{"formula": "LaMg4Rh2", "sg": "P42/mnm", "xc": "ML-r²SCAN", "Fermi-level density of states [per eV per atom]": 0.408}